Approximate values: calculated results with some random noise added.

[approximate hybrid DFT (HSE06)] The transition level above valence band (-2/-3) for Sr on Hf's site next to a vacancy of O in monoclinic HfO2 (P21/c) (remark: at or just beyond a band edge in HSE06) is 6.07 eV.
Q: What is the approximate DFT (r2SCAN) migration barrier (along [0 1 0]) for interstitial Ag (Ag(i)) diffusion in β-gallium(III) oxide (C2/m, #12, q=+1)? A: 0.2 eV.
The value we adopt for the approximate hybrid DFT (HSE06) transition level below conduction band (+2/+1) of the Nb–H complex (Nb(Hf)–H(i)) in m-hafnia is 2.22 eV.
Going by approximate r²SCAN+rVV10 with HSE06 band edges, the valence offset (film less substrate) for BP(100)/BaS(100) should be about 2.3 eV.
For the segregation energy (from the interior of AlAs) for substitutional Bi on the As site at the AlAs/GaAs(001) interface (1.56 × 10¹⁴ atoms per square centimeter), the approximate DFT (r2SCAN) value is -0.32 eV.
Next is Ba on Hf's site next to Ba on Hf's site in monoclinic HfO2 (P21/c) (remark: the host may rearrange around Ba_Hf(0)), where approximate hybrid DFT (HSE06) puts the binding energy (positive if they attract) (between neutral defects) at 2.2 eV.
